Machine-learning estimates, not calculations

crystal & symmetry & case & theory & migration barrier [eV] \\
\hline
C & Fd$\bar{3}$m & vacancy-assisted diffusion of substitutional Bi on C sites, diamond-cubic, q=0 & ML-estimated r2SCAN & 10.59 \\
Nb & Im-3m & Sc migration by the vacancy mechanism, bcc, on Nb's site, paired with a vacancy of Nb & estimated r2SCAN & 0.99 \\